Estimates for ideal, clean interfaces

We ran estimated r2SCAN+rVV10 on platinum monogermanide (101) (Pnma)/aluminum fluoride (01$\bar{1}$2) (R$\bar{3}$c) (remark: this method failed a lab check: work of separation) and found that its work of separation is 0.32 J/m². We ran estimated r2SCAN+rVV10 on Ca$_{3}$AsN (110) (Pnma)/BaPdS$_{2}$ (010) (Cmcm) and found that its work of separation is 0.91 J/m². We ran estimated r2SCAN+rVV10 on ZrNi$_{3}$ (0001) (P6$_{3}$/mmc)/Zr$_{3}$Al$_{3}$C$_{5}$ (0001) (P6$_{3}$/mmc) and found that its work of separation is 3.15 J/m². When aluminum (100) (Fm$\bar{3}$m)/YCuS$_{2}$ (100) (Pnma) is calculated with estimated r2SCAN+rVV10 (remark: this method failed a lab check: work of separation), the work of separation is 0.71 J/m². We ran estimated r2SCAN+rVV10 on P4/nmm CaHI(001) on I4/mmm Sr3Ti2O7(001) and found that its work of separation is 0.34 J/m². When bismuth ruthenate (111) (Fd$\bar{3}$m)/Li$_{2}$PdO$_{2}$ (001) (Immm) is calculated with estimated r2SCAN+rVV10 (remark: this method failed a lab check: work of separation), the work of separation is 0.97 J/m². We ran estimated r2SCAN+rVV10 on arsenic (0001) (R$\bar{3}$m)/strontium chloride (110) (Fm$\bar{3}$m) (remark: this method failed a lab check: work of separation) and found that its work of separation is 0.25 J/m². We ran estimated r2SCAN+rVV10 on Fe$_{3}$Al$_{2}$Si$_{4}$ (001) (Cmcm)/zinc sulfide (10$\bar{1}$0) (P6$_{3}$mc) [4H polytype] (remark: this method failed a lab check: work of separation) and found that its work of separation is 1.55 J/m².